Machine-learned estimates follow: all values approximate what the named method would give, and none is a calculation or measurement. Some random noise has been added.

With surrogate HSE06, the neutral binding energy (referenced to the two isolated neutral defects, positive if pairing is favoured) for a defect pair in 3C-SiC with H at a site normally held by C next to substitutional Bi on the Si site is about 3.9 eV.
The surrogate HSE06 value of the pair binding energy for the W monovacancy and the Be_W substitutional defect in adjacent positions in the bulk 2H-WSe2 lattice (remark: all defects neutral) is 0.8 eV.
Evaluating the segregation energy (final minus initial energy as the dopant leaves the semiconductor interior for the best interface site) for one Nb atom in an interstitial position at the interface that Si(001) forms with Pt2Ge (remark: an idealized interface) with surrogate r2SCAN gives about -2.9 eV.
What does surrogate HSE06 give for the binding energy (energy released when two neutral defects form a neutral pair) of the nearest-neighbour pair of an interstitial Na atom and the Hf_i defect in Ge (Fd-3m)? 1.3 eV.
For the defect binding energy (pair and separate parts all uncharged, positive means bound) of the 1NN complex of the Sc_Zn substitutional defect with one Na atom in an interstitial position in zinc-blende ZnSe, surrogate HSE06 yields 0.4 eV.
In the surrogate HSE06 description of the B_i defect with a single Sb atom replacing C as its nearest neighbour in C (Fd-3m), the neutral-state binding energy is about 2.2 eV.
The entry for Co at an interstitial site bound to the Mg2V complex in germanium (remark: all defects neutral) records the surrogate HSE06 interstitial-to-cluster binding energy as about 1.7 eV.
The value we adopt for the surrogate r2SCAN work of separation (relaxed separated slabs minus the joined interface, per unit area, with the impurity on its preferred side) of Ta2C(01-11) (anti-CdI2 structure) covered first with 12.0 atoms of N per square nanometre and then with Al3Sc(111) (remark: not checked against measurements) is 1.8 J/m².
Method: surrogate HSE06; property: defect-pair binding energy; structure: Ge occupying one Ti site adjacent to the Pd-on-Ti substitution in TiO2 (I41/amd) (remark: all defects neutral); value: 0.3 eV.
As for Au(111) on TiN(001) (rock salt structure) with a sheet density of 1.2e15 O atoms per cm² between them (remark: this method has passed no lab check, and failed one on pairs that react), the work of separation (relaxed, with the impurity staying on whichever surface gives the lower energy) with surrogate r2SCAN+rVV10 comes out at about 0.52 J/m2.
For Al(111) on Si3N4(10-10) (β-silicon nitride structure) with F at 3/4 monolayer coverage where the two meet (remark: this method failed its lab check), the surrogate r2SCAN+rVV10 relaxed separation energy per unit area is 3.08 J/m².
This section concerns the defect formed when the V_As defect captures the B interstitial in zinc-blende GaAs (remark: all defects neutral), whose pairwise binding energy in surrogate HSE06 is about 4.3 eV.
The surrogate HSE06 number for the association energy (energy released on pairing, with all species neutral) of a defect pair in MoS2 (P63/mmc) with Au on the Mo sublattice next to Li occupying one Mo site is 0.8 eV.
